Surrogate-model predictions

We ran surrogate r2SCAN+rVV10 on fcc Pb(111) on 1T-PdTe2(0001) and found that its W_sep is 0.9 J/m².
When hexagonal Li3As(0001) on monoclinic Ga4GeO8(20-1) is calculated with surrogate r2SCAN+rVV10, the W_sep is 0.8 J/m².